At the ML-r²SCAN level, a crystalline MgMo/amorphous HfSiO$_4$ stack (remark: a learned potential made the glass) shows a unrelaxed work of separation of 1.9 J/m².

At the ML model of a dielectric-dependent hybrid + SOC level, PbHf0.25Ti0.75O3/LaAl0.75Sc0.25O3 on LaAlO3(001) (remark: this method failed a lab check) shows a hole barrier from the first layer into the second of 1.3 eV.

According to ML-PBEsol + SOC, MgCoAl$_5$ [P4/mmm, tetragonal] has a phonon-limited resistivity at 300 K of 13 μΩ cm.

At the ML-r²SCAN+rVV10 level, a P6$_3$/mmc WS$_2$ (0001)/Cmcm HfGe$_2$ (021) stack (remark: this method failed a lab check) shows a work of separation of 0.3 J/m².

According to ML-r²SCAN+rVV10 with HSE06 band edges, a W (110)/MgO (110) stack has an electron barrier of 2.6 eV.

According to ML-r²SCAN+U+rVV10, Sr$_{10}$Mg$_2$Mn$_3$Cl$_{30}$ [P2$_1$/c, monoclinic] has a mean electron mass of 10 m_e.

At the ML-r²SCAN level, amorphous Si80B15Al5 oxynitride with 72% N (remark: a learned potential made the glass) shows a static dielectric constant of 7.1.

According to ML-HSEsol, Sn$_4$Ge$_3$Pt$_2$Se$_8$S$_4$ [R$\bar{3}$, rhombohedral] has a predicted band gap of 1.1 eV.

At the ML-HSE06 on a learned potential's paths level, Mg migration by the interstitial mechanism in HgMg3Te4 [P-43m] (charge: 2, path: the easiest) shows a migration barrier of 0.8 eV.

At the ML-r²SCAN+rVV10 level, the (111) surface of NpH8C14O6 [C2/m] (from the bulk band edges) shows an ionization energy of 6.3 eV.

According to ML-r²SCAN+rVV10 with HSE06 band edges, single-layer TiS$_3$/Rh (100) (remark: this method failed a lab check) has an electron barrier of 0.1 eV.

At the ML-r²SCAN level, the (10$\bar{1}$4) face of ScMn$_2$Re$_3$ [P$\bar{3}$m1, trigonal] shows a work function of 4.0 eV.

At the ML-r²SCAN level, BaTi$_2$Zn$_6$In$_4$Pd [P4/mmm, tetragonal] shows an energy of formation of -0.3 eV/atom.

At the ML-r²SCAN level, Ca$_8$FeGa$_8$Al$_7$O$_{32}$ [C2, monoclinic] shows a bulk modulus of 145 GPa.

At the ML-HSE06 + SOC level, CdS0.0625Se0.8125Te0.125/Hg0.3125Zn0.625Mg0.0625S on Ge(110) (remark: this method failed a lab check) shows an electron barrier from the first layer into the second of 0.1 eV.

At the ML-r²SCAN+rVV10 level, amorphous tin indium zirconium oxide (In/(Sn+In+Zr) = 0.39, Zr/(Sn+In+Zr) = 0.2) (remark: a learned potential made the glass) shows a Young's modulus of 121 GPa.

According to ML-r²SCAN with HSE06 band edges, Lu on Si(001), with segregated O (remark: this method failed a lab check) has an electron barrier of 0.1 eV.

At the ML-r²SCAN level, the (231) face of Zr$_5$ZnSb$_4$ [I4/m, tetragonal] shows a work function of 4.0 eV.

At the ML-r²SCAN level, Ga$_2$SiS [I$\bar{4}$2d, tetragonal] (temperature: 300) shows a mean lattice thermal conductivity with one isotope of each element at 300 K by the Boltzmann equation in r2SCAN of 13 W/(m K).

At the ML-r²SCAN level, the (0001) surface of Ta5Al3N [P63/mcm] shows an adsorption energy of H by r2SCAN of -1.1 eV.

At the ML-HSE level, Cu$_2$Hf$_2$O$_5$ [C2/m, monoclinic] shows a predicted band gap of 3.2 eV.

At the ML-r²SCAN level, Ti$_9$Te$_8$ [P1, triclinic] shows an energy of formation of -0.8 eV/atom.

According to ML-r²SCAN with HSE06 band edges, a vanadium substitutional on Sn in Ba$_2$SnO$_4$ (dibarium stannate) [I4/mmm, tetragonal] (remark: further charges may be stable) has a transition level above valence band (+1/0) of 2.4 eV.

At the ML-r²SCAN level, the (11-1) surface of HoLu21B8C21 [C2] shows a work function of 3.0 eV.